# Machine-learning estimates for real and hypothetical materials (not simulated directly)

[ML-DFT-r2SCAN] amorphous Si78Zr16B6 oxynitride with 26% N (remark: a learned potential made the glass): dielectric constant κ (static) = 6.63